Estimates for ideal, clean interfaces

ML-r2SCAN+rVV10 gives Fm-3m Co2FeGa(100) on a F-43m aluminum arsenide (100) substrate (remark: this method failed a lab check: work of separation) a work of separation of 2.78 J/m^2.